Values estimated by a neural network for real and hypothetical materials (not simulated directly):

Calculations on ZrMn5 (Amm2) with ML-DFT-r2SCAN yield a ρ_0λ product of 36.1 ×10⁻¹⁶ Ω m².